Machine-learning estimates, not calculations

Compound; Functional; Remark; Work of separation [J/m²]
YB6(110) [Pm-3m]/Au(111) [Fm-3m] stack; ML-predicted r²SCAN+rVV10; -; 2.1
Fd-3m LuRh2(111) on Pm-3m PdCu3(100); ML-predicted r²SCAN+rVV10; -; 3.7
Cd(0001)/cubic perovskite-structured KMgF3(110) stack; ML-predicted r²SCAN+rVV10; this method failed a lab check: a work of adhesion's change between two substrates; 0.4
LiI(111) [Fm-3m]/Bi2O3(10-1) [P21/c] stack; ML-predicted r²SCAN+rVV10; -; 0.6
Ir(001) on Al-ended Ti3AlC2(0001) (312 MAX structure); ML-predicted r²SCAN+rVV10; this method has passed no lab check, and failed one on pairs that react; 5.7
TiO(20-1) [C2/m]/ZrH2(101) [I4/mmm] stack; ML-predicted r²SCAN+rVV10; -; 2
Nb3S4(11-20) [P63/m]/TaNi3(001) [Pmmn] stack; ML-predicted r²SCAN+rVV10; -; 2
Ir(110) [Fm-3m]/PdCu3(110) [Pm-3m] stack; ML-predicted r²SCAN+rVV10; -; 5.4